| Crystal | Space group | Theory | Result |
|---|---|---|---|
| K2SrZn4 | R-3m | ML-r2SCAN+rVV10 | tensile modulus 16.2 GPa |
| MnNbTe4 | C2/m | ML-r2SCAN+rVV10 | Fermi-level DOS including spin-orbit effects 0.426 per eV per atom |